α-Al(110) grown on orthorhombic LaYO$_3$(001) was studied in ML-r2SCAN+rVV10 (remark: this method failed a lab check), where its W$_{sep}$ equals 1.7 J/m^2.

cubic HfC(100) grown on rhombohedral Y$_6$WO$_{12}$(10$\bar{1}$1) was studied in ML-r2SCAN+rVV10 (remark: this method failed a lab check), where its W$_{sep}$ equals 1.4 J/m^2.

monoclinic CuAl(10$\bar{1}$) grown on cubic LuNiSb(110) was studied in ML-r2SCAN+rVV10 (remark: this method failed a lab check), where its W$_{sep}$ equals 2.3 J/m^2.

Within ML-r2SCAN+rVV10, cubic CeO$_2$(110) grown on SnSe(100) (Pnma), coincidence cell 2 (remark: this method failed a lab check) is found to have a W$_{sep}$ of 0.8 J/m^2.